Approximate values from a learned model (not first-principles results)

ML-HSE06 + spin-orbit coupling gives the Hg0.6875Zn0.3125Se0.125Te0.875/CdTe interface, coherently strained to (001)-oriented CdTe (remark: this method failed a lab check) a VBO (Hg0.6875Zn0.3125Se0.125Te0.875 − CdTe) of 0.37 eV.
ML-r2SCAN gives Fr2RaP2O6 (R-3m) a K_0 of 45.6 GPa.
ML-HSE06 + spin-orbit coupling predicts that the In0.5625Al0.4375As/Al0.5Ga0.5As0.3125Sb0.6875 interface, coherently strained to (110)-oriented InAs (remark: this method failed a lab check) has a CBO (Al0.5Ga0.5As0.3125Sb0.6875 − In0.5625Al0.4375As) of 0.66 eV.
ML-r2SCAN+rVV10 with HSE06 band edges predicts that the Hf3Ge (110) (P4_2/n)/ScNiBi (110) (F-43m) interface (remark: this method failed a lab check) has a φ_Bn of 0.25 eV.
an ML model of a learned potential gives non-crystalline Al0.52Si0.35Sr0.13O1.337N0.182 a dens. of 2.97 g/cm³.
ML-r2SCAN+rVV10 gives Ti2Nb3Zn15Te10Se10 (Cm) a rigidity modulus of 21.6 GPa.
ML-r2SCAN+rVV10 with HSE06 band edges predicts that Ta(110) on Hf-ended SrHfO3(101) (orthorhombic perovskite structure) has a φ_Bn of 1.94 eV.
ML-HSE06 predicts that AgBO2 (R-3m) has an estimated E_g of 2.92 eV.
ML-r2SCAN predicts that C4H6DyFO6 (C2/m) has a rigidity modulus of 19.7 GPa.
ML-r2SCAN+rVV10 with HSE06 band edges gives an Ag2O (100) (Pn-3m)/Sr3P4 (110) (Fdd2) stack a VBO (Ag2O − Sr3P4) of -0.65 eV.
ML-r2SCAN predicts that Ba16Ca4La3Mg15 (C2/m) has a plasma frequency ω_p of 1.48 eV.
ML-r2SCAN predicts that a (100)-oriented surface of Zn2Ga2SbNO2F12 (P2_1) has a surface formation energy of 0.37 J/m².